At the ML-r²SCAN+U level, Cs₂LiO₄P (space group C2/m) shows a rigidity modulus of 15.2 GPa.

According to ML-r2SCAN, an AlV/amorphous HfO₂ stack (remark: a learned potential made the glass; this method failed a lab check) has a Φ_m,eff of 3.55 eV.

According to ML-HSE06, K₄O₄Po (space group P1̄) has an estimated E_gap of 3.42 eV.

At the ML-HSE06 with spin–orbit coupling level, MgZn7Si7GeN16 (space group C2/m) shows a hole effective mass of 1.59 m_0.

At the ML-r²SCAN+rVV10 with HSE06 band edges level, Re(0001) on Mg2SiO4(100) (olivine structure) shows a Φ_Bn of 3.25 eV.

At the ML-r²SCAN+rVV10 with HSE06 band edges level, hydrogen at an interstitial site (Hᵢ) in strontium sulfide (SrS) (space group Fm3̄m) (growth conditions giving the lowest defect formation energy) (remark: further charges may be stable) shows a formation energy ΔE_f with the Fermi level at the center of the bandgap of 1.80 eV.

At the ML-r2SCAN level, an isolated Ru solute atom in fcc aluminum shows an E_sol relative to the pure solute element of -1.84 eV.

According to ML-r²SCAN+rVV10 with HSE06 band edges, a cubic ZnS (110)/Bi₂O₂Te (101) stack has a ΔE_v (film relative to the substrate) of -1.41 eV.

According to ML-r2SCAN, a pair of Sn_Ca and Ca_Sn antisite defects in Ag₄Ca₃In₄SnSr (space group P3̄m1) (charge: 0) has an E_f (close antisite pair) of 1.39 eV.

At the ML-HSE06 level, HgSe₄Y₂ (space group Fd3̄m) shows an electronic part of the relative permittivity (ε_el) of 7.25.

At the ML-r²SCAN+rVV10 level, the (100) surface plane of niobium oxytrifluoride (NbOF₃) (space group P1̄) shows a VBM depth below vacuum of 10.08 eV.

At the ML-r²SCAN with HSE06's shift level, amorphous Y19As19Sb62 (remark: a learned potential made the glass; this method failed a lab check) shows an estimated optical gap E_opt from Tauc extrapolation of 0.83 eV.

At the ML-r2SCAN level, the (100) surface of Ca4HgO5 (space group C2/m) shows a specific surface energy of 0.69 J m⁻².

At the ML-r2SCAN level, Cd₈IrTe₁₂Zn₃ (space group P1) shows an estimated E_gap of 0.39 eV.

According to ML-HSE06 with spin–orbit coupling, the ZnₓMg₁₋ₓSe (x = 0.4375)/InₓGa₁₋ₓSb (x = 0.875) heterojunction on a (001) InP substrate (remark: this method failed a lab check) has a ΔE_c (second layer relative to the first layer) of -0.38 eV.

At the ML-r²SCAN+rVV10 with HSE06 band edges level, a Ba₄Sb₂O (001)/AlInAs₂ (100) [zincblende (110)] stack shows a ΔE_v (film relative to the substrate) of 0.53 eV.

At the ML-r2SCAN level, the (100) surface plane of Cu₁₁Ir₆Tl (space group Cm) shows a fluorine adsorption energy calculated with the r²SCAN functional of -0.44 eV.

According to ML-r²SCAN+rVV10, Ag₅Al₂Se₇Y (space group P1̄) has a hole effective mass of 1.09 m_0.

According to ML-r²SCAN+rVV10, HfNi₄Ta (space group Pm) has a plasma energy of 3.20 eV.

According to ML-r2SCAN, CoHf₂Si₂ (space group C2/m) has an estimated E_gap of 0.00 eV.

At the ML-r2SCAN level, a MgPt/amorphous SiO₂ stack (remark: a learned potential made the glass; this method failed a lab check) shows a Φ_m,eff of 3.52 eV.

At the ML-r2SCAN level, P₉₄Ta₆ glass (remark: a learned potential made the glass) shows a mass density of 3.61 g/cm^3.

At the ML-r2SCAN level, Sr2Li3Mg2Al2Zn4Ag6 (space group P3m1) shows a rigidity modulus of 22.5 GPa.

According to ML-HSE06, HgMg₂S₂Se₂Zn (space group R3m) has an estimated E_gap of 1.79 eV.